Surrogate-model predictions

surrogate r2SCAN+rVV10 predicts that cubic zirconium nitride (100)/hexagonal PtSb(101̄0) has a work of separation per unit area of 1.4 J/m².
surrogate r2SCAN+rVV10 gives α-Pt₂Si(112)/cubic HfRu(110) a work of separation per unit area of 4.3 J/m².
surrogate r2SCAN+rVV10 predicts that body-centered tetragonal indium(001)/cubic manganese selenide (100) (remark: this method failed a lab check: work of separation) has a work of separation per unit area of 0.7 J/m².
surrogate r2SCAN+rVV10 predicts that δ-Ni₂Si(101)/orthorhombic niobium monoboride (010) has a work of separation per unit area of 4.7 J/m².
surrogate r2SCAN+rVV10 gives tetragonal molybdenum dioxide (100)/cubic thallium bromide (110) (remark: this method failed a lab check: work of separation) a work of separation per unit area of 0.3 J/m².
surrogate r2SCAN+rVV10 gives monoclinic titanium monoxide (201)/hexagonal LaZn₅(101̄0) a work of separation per unit area of 2.2 J/m².
surrogate r2SCAN+rVV10 gives I4/m Nb5Se4(100) on Pm-3m ScPt3(110) a work of separation per unit area of 1.8 J/m².
surrogate r2SCAN+rVV10 predicts that I41/amd Mo2N(101) on Cmce Ga(100) has a work of separation per unit area of 3.7 J/m².
surrogate r2SCAN+rVV10 gives Pm-3m TmAu(100) on I4/mmm VNi3(112) a work of separation per unit area of 3.5 J/m².
surrogate r2SCAN+rVV10 predicts that monoclinic Ta₆S(001)/orthorhombic diniobium carbide (100) has a work of separation per unit area of 5.1 J/m².
surrogate r2SCAN+rVV10 gives rhombohedral titanium(III) oxide (112̄0)/CsCl-type TmTl(111) a work of separation per unit area of 2.1 J/m².
surrogate r2SCAN+rVV10 gives I4/mcm W2B(001) on Pm-3m MgAu(111) a work of separation per unit area of 3.2 J/m².
surrogate r2SCAN+rVV10 predicts that orthorhombic platinum digermanide (110)/orthorhombic scandium monogermanide (010) has a work of separation per unit area of 1.8 J/m².
surrogate r2SCAN+rVV10 gives cubic lead sulfide (100)/tetragonal thorium oxyselenide (001) a work of separation per unit area of 0.7 J/m².
surrogate r2SCAN+rVV10 predicts that orthorhombic Ba₂ZnAs₂(010)/cubic barium selenide (100) has a work of separation per unit area of 0.8 J/m².
surrogate r2SCAN+rVV10 predicts that P63/mmc Cd(10-11) on Fm-3m Pd(111) has a work of separation per unit area of 3.2 J/m².
surrogate r2SCAN+rVV10 predicts that orthorhombic YGe₃(021)/rhombohedral CaSnF₆(112̄0) (remark: this method failed a lab check: work of separation) has a work of separation per unit area of 0.7 J/m².
surrogate r2SCAN+rVV10 gives Fm-3m SrCl2(110) on Fm-3m AgBr(100) a work of separation per unit area of 0.4 J/m².
surrogate r2SCAN+rVV10 gives tetragonal Zr₂Ni(101)/tetragonal Sr₄P₂O(001) (remark: this method failed a lab check: work of separation) a work of separation per unit area of 1.4 J/m².
surrogate r2SCAN+rVV10 predicts that tetragonal VNi₃(101)/tetragonal Ta₂Ni(110) has a work of separation per unit area of 5.5 J/m².
surrogate r2SCAN+rVV10 gives hexagonal zirconium diboride (101̄1)/cubic silicon(110) (remark: this method failed a lab check: work of separation) a work of separation per unit area of 2.8 J/m².
surrogate r2SCAN+rVV10 predicts that hexagonal Pt₂Si₃(0001)/tetragonal Ta₃B₂(110) has a work of separation per unit area of 4.3 J/m².
surrogate r2SCAN+rVV10 predicts that cubic strontium fluoride (110)/antifluorite potassium sulfide (110) has a work of separation per unit area of 0.5 J/m².
surrogate r2SCAN+rVV10 predicts that cubic MgAu(110)/hexagonal Pt₂B(0001) has a work of separation per unit area of 3.1 J/m².
surrogate r2SCAN+rVV10 predicts that cuprite cuprous oxide (111)/monoclinic manganese phosphorus trisulfide (001) has a work of separation per unit area of 0.6 J/m².
surrogate r2SCAN+rVV10 gives cubic Laves phase HfMo₂(100)/cementite-type Cr₃C(011) a work of separation per unit area of 5.1 J/m².
surrogate r2SCAN+rVV10 predicts that Ag(001) on HfO2(110) (polar orthorhombic hafnia structure) (remark: this method failed a lab check: a work of adhesion's change between two substrates) has an interface separation energy of 1 J/m².
surrogate r2SCAN+rVV10 predicts that rhombohedral bismuth(0001)/orthorhombic barium disilicate (100) (remark: this method failed a lab check: work of separation) has a work of separation per unit area of 0.3 J/m².
surrogate r2SCAN+rVV10 predicts that I4/mmm WSi2(001) on Fm-3m TiN(100) has a work of separation per unit area of 1.7 J/m².
surrogate r2SCAN+rVV10 gives bcc molybdenum(100)/monoclinic Ir₄Si₅(101̄) a work of separation per unit area of 4.1 J/m².
surrogate r2SCAN+rVV10 gives P63/mmc TiSe(10-10) on Ia-3 AgSbF6(100) (remark: this method failed a lab check: work of separation) a work of separation per unit area of 0.7 J/m².
surrogate r2SCAN+rVV10 gives Ag(001) on B-ended ScB2(11−21) (aluminium diboride structure) (remark: this method has passed no lab check, and failed one on pairs that react) an interface separation energy of 2.2 J/m².